# Machine-learning estimates for known or invented materials (not calculations)

Calculations on ordered SrCd0.5Hg0.5I4 in P-6m2, No. 187 with ML-DFT (r2SCAN) (remark: without LO-TO splitting) yield a highest Γ-point phonon frequency of 155 cm⁻¹.
With ML-DFT (r2SCAN), we obtain for CaIn4Ag10Au3(010) surface in P-1, No. 2 a work function of 4.19 eV.
With ML-DD-RSH-CAM, we obtain for a Pt atom occupying a Rb lattice site in Cs2Rb2V2O7 in C2/m, No. 12 (remark: further charges may be stable) a charge-state transition level (+1/0) referenced to the VBM of 4.41 eV.
With ML-r²SCAN+rVV10 with HSE06 band edges, we obtain for an orthorhombic SnS(100)/cubic GaN(111)B heterostructure a valence-band offset (SnS minus GaN) of 1.01 eV.